YbCu2Al3 in P6/mmm, No. 191, aluminum hopping between interstitial positions, path: the easiest by ML-r2SCAN on a learned potential's paths -> migration energy barrier 0.6 eV
ZrRuP in Pnma, Ru migration by the vacancy mechanism, path: the easiest by ML-r2SCAN on a learned potential's paths -> migration energy barrier 2.8 eV